Surrogate-model predictions

HfO2 in P21/c, Ru migration by the interstitial mechanism, monoclinic, charge +1
functional: ML-predicted HSE06 hybrid DFT
migration barrier: 3.21 eV

CoSi2 in Fm-3m, Sc migration by the vacancy mechanism, fluorite-type, on Si's site, paired with a vacancy of Si
functional: ML-estimated r2SCAN meta-GGA
migration barrier: 2 eV

garnet Al$_5$Y$_3$O$_{12}$ in #230, diffusion of interstitial Hf, net charge +4
functional: estimated r2SCAN meta-GGA
migration barrier: 1.51 eV

4H-SiC in #186, Si-vacancy-assisted migration of Si-site Co, triply positive
functional: estimated r2SCAN meta-GGA
migration barrier: 5.26 eV

Si in Fd-3m, Hf migration by the vacancy mechanism, diamond-cubic, on Si's site, paired with a vacancy of Si, charge -1
functional: ML-HSE06 hybrid DFT
migration barrier: 2.25 eV

rutile GeO$_2$ in #136, diffusion of interstitial Pd, net charge 0
functional: ML-r2SCAN meta-GGA
migration barrier: 0.38 eV

zinc-blende BAs in #216, diffusion of interstitial Pt, net charge 0
functional: ML-HSE06 hybrid DFT
migration barrier: 1.18 eV

Al2O3 in R-3c, N migration by the interstitial mechanism, corundum, charge -1
functional: ML-estimated r2SCAN meta-GGA
migration barrier: 1.68 eV

zircon-type ZrSiO$_4$ in #141, diffusion of interstitial Ag, net charge 0
functional: estimated r2SCAN meta-GGA
migration barrier: 0.06 eV

CdTe, diffusion of interstitial C, doubly negative
functional: ML-HSE06 hybrid DFT
migration barrier: 1.02 eV

Si3N4 in P63/m, P migration by the vacancy mechanism, β-phase, on N's site, paired with a vacancy of N, charge -1
functional: ML-predicted HSE06 hybrid DFT
migration barrier: 5 eV

rock-salt TiC in #225, C-vacancy-assisted migration of C-site Y
functional: ML-r2SCAN meta-GGA
migration barrier: 4.75 eV